- Si$_{49}$S$_{38}$Te$_{13}$ glass: ML-r2SCAN+rVV10 (remark: a learned potential made the glass) modulus of elasticity 28.8 GPa
- Rb$_{5}$AlW$_{6}$O$_{22}$ (space group C2): ML-r²SCAN electron band mass 7.2 m_e
- amorphous Ge19Te12Se69: ML-r2SCAN+D3 (remark: a learned potential made the glass) predicted gap without tail states 1.58 eV
- (103) CaLa$_{2}$VTe$_{4}$ surface (space group P4/mmm): ML-r2SCAN+rVV10 work function 3.12 eV
- ZrIn3 (space group P4/mmm): ML-r²SCAN rigidity modulus 36.7 GPa
- Al$_{3}$ZrI (space group Pm): ML-r²SCAN intrinsic resistivity at 300 K 44.3 μΩ-cm
- interface of LaScO$_{3}$ with LaIn$_{0.75}$Sc$_{0.25}$O$_{3}$ grown on LSAT(001): an ML model of a dielectric-dependent hybrid with spin–orbit coupling (remark: this method failed a lab check) conduction band lineup (LaSc$_{0.25}$In$_{0.75}$O$_{3}$ measured from LaScO$_{3}$) -0.50 eV
- Sr$_{5}$InAsSe$_{8}$ (space group C2/c): ML-r²SCAN predicted electronic band gap 1.98 eV
- monolayer α-In2Se3 (octahedral In down) on Co(0001): ML-r2SCAN+rVV10 with HSE06 band edges (remark: this method failed a lab check) n-SBH -0.31 eV
- (110) Fe$_{3}$In surface (space group Fm$\bar{3}$m): ML-r²SCAN energy of nitrogen adsorption with the regularized-restored SCAN (r²SCAN) functional -1.02 eV
- Sn-ended orthorhombic perovskite-structured SrSnO$_{3}$(010) with a TiAl(101) overlayer: ML-r2SCAN+rVV10 (remark: this method failed a lab check) work of separation (WoS) 3.33 J m⁻²
- MgSnO3 (space group R-3), Al on Sn's site: an ML model of the study of a defect (r2SCAN, against HSE06's band edges) (remark: further charges may be stable) defect formation energy at mid-gap under the most favorable growth conditions 1.37 eV
- Ni$_{3}$Ge–AlGaSb$_{2}$(110) interface: ML-r2SCAN with HSE06 band edges (remark: this method failed a lab check) n-SBH 0.39 eV
- Tl$_{4}$Bi$_{2}$O$_{9}$ (space group P1), N-on-O substitution ($\mathrm{N_{O}}$): an ML model of the study of a defect (r2SCAN, against HSE06's band edges) (remark: further charges may be stable) defect formation energy at mid-gap under the most favorable growth conditions 3.87 eV
- amorphous Pt63Ti37 oxide: ML-r2SCAN with HSE06's shift (remark: a learned potential made the glass; this method failed a lab check) predicted Tauc gap 3.64 eV
- KNaTa$_{2}$O$_{6}$ (space group Fm$\bar{3}$m): ML-r²SCAN optical dielectric constant calculated with r2SCAN 4.90